In addition, the ML-estimated fundamental band gap of Li₀.₉₆ZnAg₀.₀₄PS₄ is 2.92 electronvolts.
In addition, the ML-estimated fundamental band gap of Bi₃NbO₇ is 2.96 electronvolts.
In addition, the ML-estimated fundamental band gap of RuSb₃O₉ is 1.77 electronvolts.
In addition, the ML-estimated fundamental band gap of Eu0.85Sm0.15ScO3 is 2.47 electronvolts.
In addition, the ML-estimated fundamental band gap of HgEuAgTe₃ is 1.74 electronvolts.
In addition, the ML-estimated fundamental band gap of WHfLi₂O₆ is 3.62 electronvolts.
In addition, the ML-estimated fundamental band gap of SnAs2Se6 is 2.49 electronvolts.
In addition, the ML-estimated fundamental band gap of SbI₅ is 1.34 electronvolts.
In addition, the ML-estimated fundamental band gap of K2.9Na0.1CuTeS9 is 2.10 electronvolts.
In addition, the ML-estimated fundamental band gap of CuNbRb₂C₄ is 3.23 electronvolts.
In addition, the ML-estimated fundamental band gap of Ta₃CsSe₂S₁₂ (P-3m1, no. 164) is 1.97 electronvolts.
In addition, the ML-estimated fundamental band gap of Ca2.7Eu0.3P2O8 is 3.14 electronvolts.